ML estimates for real and hypothetical materials (not simulated directly):

| Crystal | Space group | Case | Method | Remark | Result |
|---|---|---|---|---|---|
| TaB(101) covered by V(110) | - | - | ML-r²SCAN+rVV10 | this method failed a lab check | work of separation 5.1 J/m² |
| amorphous Si58Mg23P19 oxide | - | - | ML-r²SCAN+rVV10 | a learned potential made the glass | formation energy -2.9 eV/atom |
| hexagonal DyHf4Zr4AlGe2 | P6/mmm, No. 191 | - | ML-DFT (r2SCAN) | - | phonon-limited resistivity at 300 K 60 μΩ cm |
| monolayer BiOCl on RuO2(110) | - | - | ML-r²SCAN+rVV10 | - | unrelaxed work of separation 0.4 J/m² |
| tetragonal Ga2Al3B3O12 | P4/mbm, No. 127 | - | ML-r²SCAN0 | without LO-TO splitting | highest zone-center phonon 1313 cm⁻¹ |
| amorphous Mg45Al32Si23 oxide | - | - | ML-DFT (r2SCAN) | a learned potential made the glass | formation energy -3.0 eV/atom |
| CsSc5Al2Hf2N10 | P-3m1 | - | ML-r²SCAN+rVV10 | - | electron effective mass 0.5 electron masses |
| monoclinic LaAlN2 | P2_1/c, No. 14 | - | ML-DFT (r2SCAN) | without LO-TO splitting | highest zone-center phonon 782 cm⁻¹ |
| tetragonal GdTaO4(112) surface | I4_1/a, No. 88 | from the bulk band edges | ML-hybrid DFT (HSE06) | - | ionization energy 8.6 eV |
| BaAg2Au | I-4m2 | - | ML-DFT (r2SCAN) | - | estimated band gap 0.0 eV |
| orthorhombic YBi3Ir2O7 | Imm2, No. 44 | - | ML-DFT (r2SCAN) | - | plasma frequency 2.5 eV |
| Rh2Ge on Si(110) | - | - | ML-DFT (r2SCAN) | - | interface energy -0.8 J/m² |
| ThO2(110) covered by Rh(111) | - | - | ML-r²SCAN+rVV10 with HSE06 band edges | - | electron barrier 3.5 eV |
| Sb-doped Ru at 800 K | - | - | ML-DFT (r2SCAN) | - | free energy of segregation to grain boundaries -0.8 eV |
| stannite Ag2CdSnS4(001) surface | - | - | ML-r²SCAN+rVV10 | - | ionization energy 5.5 eV |
| orthorhombic CsBeCrS3 | Cmcm, No. 63 | - | ML-DFT (r2SCAN) | - | formation energy -1.2 eV per atom |